At the ML-r2SCAN meta-GGA level, V(Zn) (q = 0) in Zn5Ru8B4 (space group Cmmm, No. 65) (Zn-rich limit) shows a change in total magnetization of -0.01 Bohr magnetons. According to ML-r2SCAN meta-GGA, V(Ta) (q = 0) in Co3Ta5 (space group I4/mcm, No. 140) (Ta-rich limit) has a change in total magnetization of 0.11 Bohr magnetons. According to ML-r2SCAN meta-GGA, a neutral P vacancy in ScFe4P12 (space group Im-3) (P-rich) has a change in total magnetization of 0.00 Bohr magnetons. At the ML-r2SCAN meta-GGA level, V(Sr) (q = 0) in Sr2Si (distrontium silicide) (space group Pnma, No. 62) (Sr-rich limit) shows a change in total magnetization of 0.00 Bohr magnetons. At the ML-r2SCAN meta-GGA level, V(Pd) (q = 0) in PdBa (space group Cmcm, No. 63) (Pd-rich limit) shows a change in total magnetization of -0.01 Bohr magnetons. According to ML-r2SCAN meta-GGA, a neutral V vacancy in VOsSi (space group P-62m) (V-rich) has a change in total magnetization of 0.65 Bohr magnetons. According to ML-r2SCAN meta-GGA, V(N) (q = 0) in SnGaTi6N2 (space group R3m, No. 160) (N-rich limit) has a change in total magnetization of 0.01 Bohr magnetons. At the ML-r2SCAN meta-GGA level, a neutral Hf vacancy in HfSnO4 (space group Cmmm) (Hf-rich) shows a change in total magnetization of 1.40 Bohr magnetons.